Properties predicted by machine learning for real and hypothetical materials (not calculations):

Q: What does ML-r²SCAN give for Zr2Cr2N2C (C2/m)?
A: The formation energy is -1.01 eV per atom.

Task: estimate the ML-r2SCAN+U result for CsMn10O20 (C2/c).
Answer: formation energy -1.90 eV per atom

Q: What does ML-r²SCAN give for Sr9Ti4Pd9Au2 (P4/mmm)?
A: The formation energy is -0.55 eV per atom.

Task: estimate the ML-PBEsol result for Tm3Co11B4 (Pnma).
Answer: formation energy -0.45 eV per atom

Q: What does ML-r2SCAN+rVV10 give for K2Ba4Co5Te29 (R3m)?
A: The formation energy is -0.55 eV per atom.

Q: What does ML-r2SCAN+U give for FrCaMoF6 (P-31c)?
A: The formation energy is -3.32 eV per atom.

Q: What does ML-r²SCAN give for CaMgO2 (P-1)?
A: The formation energy is -3.00 eV per atom.

Task: estimate the ML-r2SCAN+rVV10 result for LiZn6In2PS11 (I-4m2).
Answer: formation energy -0.82 eV per atom

Q: What does ML-r2SCAN+rVV10 give for NaSc9Te12 (P-31m)?
A: The formation energy is -1.42 eV per atom.

Q: What does ML-r²SCAN give for Ir4Si3 (Ia-3d)?
A: The formation energy is -0.45 eV per atom.

Q: What does ML-r²SCAN give for ZnS2O6Cl2 (R-3)?
A: The formation energy is -1.25 eV per atom.

Q: What does ML-r2SCAN+rVV10 give for Li2ZnSiO4 (I-4)?
A: The formation energy is -2.53 eV per atom.